Machine-learning estimates, not calculations

At the surrogate HSE level, a Vac_Zr-Mg_Hf pair in ordered Hf0.5Zr0.5O2 (Pc) (an ordered alloy) shows an association energy for neutral pair from neutral constituents (energy cost of separating the pair) of 1.54 eV.

According to ML-estimated HSE, a La_Si-Cl_N pair in Si2N2O (Cmc21) has an association energy for (Cl_N-La_Si)^+2 formed from Cl_N^+2 + La_Si^0 (energy cost of separating the pair) of 1.28 eV.

At the ML-HSE level, a P_O-Mg_Hf pair in polar orthorhombic HfO2 (Pca21) shows an association energy for (Mg_Hf-P_O)^+5 formed from Mg_Hf^-2 + P_O^+7 (energy cost of separating the pair) of 4.02 eV.

According to surrogate HSE, a S_P-B_In pair in cubic InP (F-43m) has an association energy for (B_In-S_P)^+1 formed from B_In^0 + S_P^+1 (energy cost of separating the pair) of -0.06 eV.

At the ML-estimated HSE level, a Ni_i-P_O pair in monoclinic ZrO2 (remark: shallow levels aren't counted) shows an E_c − ε(+7/+6) of 3.61 eV.

According to ML-HSE, a W_Al-Nb_Al pair in theta-Al2O3 has an association energy for (Nb_Al-W_Al)^-1 formed from Nb_Al^0 + W_Al^-1 (energy cost of separating the pair) of 0.9 eV.

According to ML-HSE, a N_C-Al_Si pair in 4H-SiC has an association energy for E_F at the CBM (energy cost of separating the pair) of 0.96 eV.

At the ML-predicted HSE level, a Be_i-C_N pair in wurtzite AlN (P63mc) (remark: shallow levels aren't counted) shows an E_c − ε(+1/−1) of 0.86 eV.

At the ML-predicted HSE level, a S_O-Mg_Sn pair in rutile SnO2 (P42/mnm) (remark: shallow levels aren't counted) shows an ε(+2/0) − E_v of 1.79 eV.

At the ML-predicted r²SCAN level, interstitial ruthenium diffusion in zincblende CdTe (q = 0) shows a migration barrier of 0.78 eV.

According to ML-HSE, Lu on Si's site next to N on O's site in α-quartz SiO2 (P3221) (remark: shallow levels aren't counted) has an ε(0/−1) − E_v of 3.48 eV.

At the ML-HSE level, an O_i-F_Ge pair in diamond-cubic Ge (Fd-3m) shows an association energy for (F_Ge-O_i)^-1 formed from F_Ge^-1 + O_i^0 (energy cost of separating the pair) of 1.12 eV.